Estimates, from a fitted model

For each compound: ML-estimated band gap energy [eV]; ML-estimated static relative permittivity; ML-estimated thermal conductivity [W/(m K)]
B<sub>0.99</sub>Ga<sub>0.01</sub>Sb 1.45 11 212
InCuSe<sub>0.16</sub>S<sub>1.84</sub> (#122) 1.40 11 3.70
LiZn<sub>0.4</sub>Cd<sub>0.6</sub>As 0.92 17 3.30
O6 Se3 Sr3 Te1 Zn3 2.64 11 1.26
SmSb0.06Nb0.94O4 4.71 19 2.45
F2 Ga2 O1 S1 3.74 10 3.23
Ge1 Hf1 Se4 1.27 18 1.23
La3.96Y0.04CuO7 (C2/m) 2.17 23 3.23
Al0.96I3In0.04 3.53 4.9 0.89
Rb<sub>0.9</sub>K<sub>0.1</sub>ClO<sub>4</sub> 7.86 5.7 1.27
Sb<sub>2</sub>Te<sub>1.8</sub>S<sub>1.2</sub> 0.51 180 0.91
Bi<sub>1.824</sub>Te<sub>0.096</sub>Ru<sub>2</sub>O<sub>6.88</sub> 0.13 37 2.82
Ag1 Bi4 O12 Ru3 0.62 41 1.88
MnCu2PbS4 1.11 13 1.89
K<sub>0.881</sub>Sr<sub>0.998</sub>Ce<sub>0.001</sub>P<sub>1.12</sub>O<sub>4</sub> (#62) 7.61 9 1.81
Ag0.3Cu0.7S2 (P63/mmc) 1.17 12 10.5
SrHf<sub>0.3</sub>Ti<sub>0.7</sub>O<sub>3</sub> 3.30 130 4.67
Cd1 In1 Rb1 Se3 2.23 9 0.91
ordered GaSi<sub>0.5</sub>Sn<sub>0.5</sub>S<sub>3</sub> (#43) 2.35 14 1.06
H<sub>4</sub>Pb<sub>3</sub>C<sub>4</sub>Se<sub>4</sub>Br<sub>4</sub> 2.53 12 0.86
SrH<sub>1.9</sub>F<sub>0.1</sub> 3.79 9 3.07
Ge2 Ni1 Se4 Sn1 0.84 27 1.05
Ba3 Ir2 Mn1 O9 0.31 23 1.74
Ni1 O7 Sr1 V2 1.99 10 2.34
KHg0.8Cd0.2As 0.11 15 1.10
Na<sub>0.88</sub>Ti<sub>3</sub>FeO<sub>8</sub> 2.07 29 2.99
Eu1 Mo1 O4 2.37 13 3.94
Cs1 S1 Sb1 Se1 1.96 16 0.71
La<sub>4.97</sub>Nd<sub>0.03</sub>Cu<sub>6.33</sub>S<sub>7</sub>O<sub>4</sub> 2.17 19 1.45
Cd0.14Ba0.86Se (Fm-3m) 2.93 12 1.27
Ge<sub>0.85</sub>Fe<sub>0.15</sub>S<sub>2</sub> (#164) 2.35 9 3.15
O2 Sr1 Zn2 2.55 15 3.43